Estimated by a model fitted to DFT

Task: estimate the surrogate r2SCAN+rVV10 result for Pd(100)/W2C(010).
Answer: work of separation 4.67 J/m²

Q: What does surrogate r2SCAN+rVV10 give for LaSb(100)/Os(0001)?
A: The work of separation is 2.57 J/m².

Task: estimate the surrogate r2SCAN+rVV10 result for Pm-3m RuAl(100) on Pnma Ba3GeO(010) (remark: this method failed a lab check: work of separation).
Answer: work of separation 1.59 J/m²

Q: What does surrogate r2SCAN+rVV10 give for Pm-3m ErMg(100) on Fd-3m HfMo2(100)?
A: The work of separation is 4.05 J/m².